non-crystalline (MgO)0.795(Al2O3)0.181(Ta2O5)0.024 by an ML model of a learned potential => density 3.3 g/cm³
silicon-antimony-selenium-sulfur glass (9 at.% Si, 25 at.% Sb, 54 at.% Se and 12 at.% S) by an ML model of a learned potential => density 4.4 g/cm³